A fitted model's guesses for real and hypothetical materials (not first-principles results).

We ran ML-r2SCAN+U on BiCu₂VO₆ (No. 2) (remark: without LO-TO splitting) and found that its highest Γ-point phonon frequency is 878 cm-1.
We ran ML-r²SCAN on Si₄B₄AsP₃C₄ (No. 7) (remark: without LO-TO splitting) and found that its highest Γ-point phonon frequency is 952 cm-1.
We ran ML-r2SCAN+rVV10 on C₄H₆ClInO₆ (No. 2) (remark: without LO-TO splitting) and found that its highest Γ-point phonon frequency is 3518 cm-1.
We ran ML-r2SCAN+U on Bi₂CuHfO₆ (No. 87) (remark: without LO-TO splitting) and found that its highest Γ-point phonon frequency is 684 cm-1.
We ran ML-r²SCAN on BiXeF₉ (No. 2) (remark: without LO-TO splitting) and found that its highest Γ-point phonon frequency is 631 cm-1.
We ran ML-r²SCAN on Fe₃Pt (No. 194) (remark: without LO-TO splitting) and found that its highest Γ-point phonon frequency is 266 cm-1.
We ran ML-r²SCAN on ScAu64 (P-43m) (remark: without LO-TO splitting) and found that its highest Γ-point phonon frequency is 177 cm-1.
We ran ML-r²SCAN on CdHg3Ti4O12 (C2) (remark: without LO-TO splitting) and found that its highest Γ-point phonon frequency is 778 cm-1.
When ScIn (Pm-3m) is calculated with ML-r²SCAN (remark: without LO-TO splitting), the highest Γ-point phonon frequency is 184 cm-1.
We ran ML-r²SCAN on SrZnF₄ (No. 14) (remark: without LO-TO splitting) and found that its highest Γ-point phonon frequency is 487 cm-1.
We ran ML-r²SCAN on Mn₁₂ZnCu₄Hg₃S₁₂ (No. 41) (remark: without LO-TO splitting) and found that its highest Γ-point phonon frequency is 368 cm-1.
We ran ML-r²SCAN on K₃CoSn₄ (No. 59) (remark: without LO-TO splitting) and found that its highest Γ-point phonon frequency is 216 cm-1.
We ran ML-r²SCAN on Cs₃AlTi₂O₇ (No. 15) (remark: without LO-TO splitting) and found that its highest Γ-point phonon frequency is 922 cm-1.
We ran ML-r²SCAN on CdMn₂S₃ (No. 9) (remark: without LO-TO splitting) and found that its highest Γ-point phonon frequency is 308 cm-1.
We ran ML-r²SCAN on Sc₆MnGa₅Co₃ (No. 12) (remark: without LO-TO splitting) and found that its highest Γ-point phonon frequency is 284 cm-1.
When FeIn₂GaO₆ (No. 51) is calculated with ML-r2SCAN+U (remark: without LO-TO splitting), the highest Γ-point phonon frequency is 703 cm-1.
When strontium iron tungstate (Sr₂FeWO₆) (No. 225) is calculated with ML-r2SCAN+U (remark: without LO-TO splitting), the highest Γ-point phonon frequency is 851 cm-1.
When FeCr2O6 (P42/mnm) is calculated with ML-r2SCAN+U (remark: without LO-TO splitting), the highest Γ-point phonon frequency is 748 cm-1.
When Ag4Cu2F9 (C2/c) is calculated with ML-r²SCAN (remark: without LO-TO splitting), the highest Γ-point phonon frequency is 478 cm-1.
We ran ML-r2SCAN+U on Ni₂TlSbO₆ (No. 15) (remark: without LO-TO splitting) and found that its highest Γ-point phonon frequency is 672 cm-1.
We ran ML-r2SCANh on Y2HPO2 (Cmcm) (remark: without LO-TO splitting) and found that its highest Γ-point phonon frequency is 1995 cm-1.
When Ba3CaIrO6 (R-3c) is calculated with ML-r²SCAN (remark: without LO-TO splitting), the highest Γ-point phonon frequency is 577 cm-1.
We ran ML-r2SCAN+U on BaW₂O₆ (No. 12) (remark: without LO-TO splitting) and found that its highest Γ-point phonon frequency is 770 cm-1.
When Ba₃Cd₉Ga₃Se₁₆ (No. 215) is calculated with ML-r2SCAN+rVV10 (remark: without LO-TO splitting), the highest Γ-point phonon frequency is 240 cm-1.